- Ti alloyed with Sr (T = 800 K): ML-r2SCAN free energy of grain boundary segregation -0.47 eV
- Pt alloyed with In (T = 400 K): ML-r2SCAN free energy of grain boundary segregation -0.22 eV
- O in Pd at 400 K: ML-r2SCAN free energy of grain boundary segregation -0.62 eV
- Re in Mo at 700 K: ML-r2SCAN free energy of grain boundary segregation -0.29 eV
- Al alloyed with Na (T = 800 K): ML-r2SCAN free energy of grain boundary segregation -0.76 eV
- Cu alloyed with H (T = 750 K): ML-r2SCAN free energy of grain boundary segregation -0.20 eV
- Ag alloyed with Cl (T = 700 K): ML-r2SCAN free energy of grain boundary segregation -0.48 eV
- Cu alloyed with Cr (T = 400 K): ML-r2SCAN free energy of grain boundary segregation -0.32 eV
- Al alloyed with Ga (T = 400 K): ML-r2SCAN free energy of grain boundary segregation -0.24 eV
- Cu alloyed with Re (T = 750 K): ML-r2SCAN free energy of grain boundary segregation -0.26 eV
- Mn in hcp Co at 700 K: ML-r2SCAN free energy of grain boundary segregation -0.22 eV
- Al alloyed with As (T = 550 K): ML-r2SCAN free energy of grain boundary segregation -0.49 eV
- Br in Al at 800 K: ML-r2SCAN free energy of grain boundary segregation -1.60 eV
- Au alloyed with Cl (T = 700 K): ML-r2SCAN free energy of grain boundary segregation -0.52 eV
- Ta alloyed with Li (T = 400 K): ML-r2SCAN free energy of grain boundary segregation -0.86 eV
- Al alloyed with Ru (T = 500 K): ML-r2SCAN free energy of grain boundary segregation -0.48 eV
- B in Al at 650 K: ML-r2SCAN free energy of grain boundary segregation -0.80 eV
- Pd alloyed with Ir (T = 600 K): ML-r2SCAN free energy of grain boundary segregation -0.14 eV
- Ge in Co at 400 K: ML-r2SCAN free energy of grain boundary segregation -0.34 eV
- W alloyed with Tl (T = 450 K): ML-r2SCAN free energy of grain boundary segregation -1.90 eV
- Pd in hcp Co at 600 K: ML-r2SCAN free energy of grain boundary segregation -0.26 eV
- Al alloyed with Li (T = 850 K): ML-r2SCAN free energy of grain boundary segregation -0.20 eV
- Al alloyed with La (T = 750 K): ML-r2SCAN free energy of grain boundary segregation -1.79 eV
- Au alloyed with Ta (T = 600 K): ML-r2SCAN free energy of grain boundary segregation -0.16 eV
- Ta alloyed with Sn (T = 450 K): ML-r2SCAN free energy of grain boundary segregation -0.46 eV
- Cu alloyed with Rh (T = 500 K): ML-r2SCAN free energy of grain boundary segregation -0.13 eV
- Au alloyed with Os (T = 500 K): ML-r2SCAN free energy of grain boundary segregation -0.10 eV
- Rh alloyed with Tl (T = 700 K): ML-r2SCAN free energy of grain boundary segregation -0.80 eV
- Br in Ru at 750 K: ML-r2SCAN free energy of grain boundary segregation -1.55 eV
- Fe in Mo at 600 K: ML-r2SCAN free energy of grain boundary segregation -0.63 eV
- Ti alloyed with Co (T = 450 K): ML-r2SCAN free energy of grain boundary segregation -0.66 eV
- Be in Cu at 750 K: ML-r2SCAN free energy of grain boundary segregation -0.40 eV